Values estimated by a neural network for possibly hypothetical materials

Q: What does ML-DFT-r2SCAN give for an isolated Al solute atom in bismuth in I4/mmm?
A: The heat of solution from its element is 0.62 eV.

Task: estimate the ML-DFT-r2SCAN result for a dilute Pt solute in Y in P63/mmc.
Answer: heat of solution from its element -1.69 eV

Task: estimate the ML-DFT-r2SCAN result for an isolated Mn solute atom in tin in Fd3̄m.
Answer: heat of solution from its element 1.18 eV

Q: What does ML-DFT-r2SCAN give for an isolated Mg solute atom in ruthenium in P6₃/mmc?
A: The heat of solution from its element is 0.97 eV.

Q: What does ML-DFT-r2SCAN give for an isolated P solute atom in hafnium in P6₃/mmc?
A: The heat of solution from its element is -0.81 eV.

Task: estimate the ML-DFT-r2SCAN result for an isolated Rh solute atom in molybdenum in Pm3̄n.
Answer: heat of solution from its element -0.21 eV

Q: What does ML-DFT-r2SCAN give for an isolated V solute atom in face-centered cubic platinum?
A: The heat of solution from its element is -2.62 eV.

Q: What does ML-DFT-r2SCAN give for an isolated Ru solute atom in manganese in I4̄3m?
A: The heat of solution from its element is -0.70 eV.

Q: What does ML-DFT-r2SCAN give for an isolated Bi solute atom in fcc gallium?
A: The heat of solution from its element is 1.20 eV.

Q: What does ML-DFT-r2SCAN give for an isolated W solute atom in body-centered cubic vanadium?
A: The heat of solution from its element is -0.13 eV.

Task: estimate the ML-DFT-r2SCAN result for a dilute V solute in Au in Fm-3m.
Answer: heat of solution from its element -0.27 eV